Machine-learning estimates, not calculations

formula; space group; case; theory; remark; result
2H-MoS2; P63/mmc; Cl on S's site next to Na on Mo's site; ML-predicted HSE06 hybrid DFT; shallow levels aren't counted; transition level above valence band (-1/-2) 0.68 eV
anatase titania; I4₁/amd; iron interstitial adjacent to titanium-site aluminum; surrogate HSE06 hybrid DFT; -; binding energy (positive if they attract) (between neutral defects) 3.2 eV
ZrSiO4; I41/amd; As on O's site next to K on Si's site; estimated HSE06 hybrid DFT; -; binding energy (positive if they attract) (As_O(0) + K_Si(-2) → As_O–K_Si(-2)) 2.56 eV
zinc-blende boron nitride; -; boron-site rhenium adjacent to boron-site magnesium; estimated HSE06 hybrid DFT; -; binding energy (positive if they attract) (Mg_B(-1) + Re_B(0) → Mg_B–Re_B(-1)) 0.51 eV
orthorhombic yttrium trifluoride; Pnma; Bᵢ diffusion, q=+1; ML-predicted HSE06 hybrid DFT; -; migration barrier 0.89 eV
rutile stannic oxide; P4₂/mnm; Biᵢ diffusion, q=+5; estimated r2SCAN meta-GGA; -; migration barrier 1.7 eV
α-aluminum oxide; -; aluminum-site zirconium adjacent to aluminum-site tin; ML-HSE06 hybrid DFT; shallow levels aren't counted; transition level below conduction band (-1/-2) 0.65 eV
wurtzite GaN; P63mc; C on N's site next to interstitial Cr; estimated HSE06 hybrid DFT; -; binding energy (positive if they attract) (C_N(0) + Cr_i(+2) → C_N–Cr_i(+2)) 2.03 eV
zinc-blende gallium antimonide; F4̄3m; Siᵢ diffusion, q=0; estimated r2SCAN meta-GGA; -; migration barrier 0.58 eV
C; Fd-3m; Pt on C's site next to S on C's site; ML-estimated HSE06 hybrid DFT; shallow levels aren't counted; transition level above valence band (-1/-2) 5.07 eV
monoclinic hafnia; P2₁/c; iron interstitial adjacent to hafnium-site indium; ML-predicted HSE06 hybrid DFT; -; binding energy (positive if they attract) (In_Hf(-1) + Fe_i(0) → In_Hf–Fe_i(-1)) 0.22 eV
4H-silicon carbide; P6₃mc; silicon-site indium adjacent to silicon-site aluminum; ML-HSE06 hybrid DFT; shallow levels aren't counted; transition level above valence band (0/-1) 0.35 eV